Machine-learning estimates for real and hypothetical materials (not simulated directly).

formula; symmetry; system; theory; remark; result
intermetallic Pd2TiAl; Fm-3m; (210) slab; ML-r²SCAN; -; E_vac − EF 4.1 eV
K2TlAsF6; Pmmn; -; ML-r²SCAN; -; predicted band gap Eg 4.2 eV
ScRh2Au; P4/mmm; -; ML-r²SCAN; -; Drude plasma frequency 5.2 eV
Os(0001) on W2B(101) (CuAl2 structure); -; -; ML-r2SCAN+rVV10; this method failed a lab check; separation work 5.7 J/m2